BaBiCu2O6 [P4/mmm], Ba and Bi on each other's sites, charge: 0 | ML-r²SCAN+U | antisite pair formation energy (nearby sites): 1.59 eV
BaZn(SeO3)2 [No. 14], paired Ba-on-Zn and Zn-on-Ba antisites, charge: 0 | ML-r2SCAN | antisite pair formation energy (nearby sites): 2.52 eV
Sc3NbCo2CuIr2 [P4/mmm], Cu and Sc on each other's sites, charge: 0 | ML-r2SCAN | antisite pair formation energy (nearby sites): 1.35 eV
NiH3S6 [No. 182], paired Ni-on-H and H-on-Ni antisites, charge: 0 | ML-r2SCAN | antisite pair formation energy (nearby sites): 0.99 eV
Mn2Si (manganese silicide) [No. 62], paired Mn-on-Si and Si-on-Mn antisites, charge: 0 | ML-r2SCAN | antisite pair formation energy (nearby sites): 1.99 eV
Ti3FeCo4B2 [P4/mbm], B and Ti on each other's sites, charge: 0 | ML-r2SCAN | antisite pair formation energy (nearby sites): 3.39 eV
Zr2Ga5Fe3Rh10 [Fm-3m], Fe and Ga on each other's sites, charge: 0 | ML-r2SCAN | antisite pair formation energy (nearby sites): 0.24 eV
TiSn2 [Cmcm], Sn and Ti on each other's sites, charge: 0 | ML-r2SCAN | antisite pair formation energy (nearby sites): 2.26 eV
Bi2GeTe4 [No. 166], paired Bi-on-Ge and Ge-on-Bi antisites, charge: 0 | ML-r²SCAN+rVV10 | antisite pair formation energy (nearby sites): 0.04 eV
intermetallic TbNi2Al3 [No. 191], paired Al-on-Ni and Ni-on-Al antisites, charge: 0 | ML-r2SCAN | antisite pair formation energy (nearby sites): 1.14 eV
Sc2SeO6 [No. 136], paired Sc-on-Se and Se-on-Sc antisites, charge: 0 | ML-r2SCAN | antisite pair formation energy (nearby sites): 1.62 eV
Ni4SiC2 [No. 63], paired Si-on-Ni and Ni-on-Si antisites, charge: 0 | ML-r2SCAN | antisite pair formation energy (nearby sites): 2.21 eV